formula  symmetry  theory  conduction-band effective mass [m0]
Ba2MnN3  P-1  ML-DFT-r2SCAN  2.0
FeMnO6Sb2  P1  ML-r²SCAN+U  1.2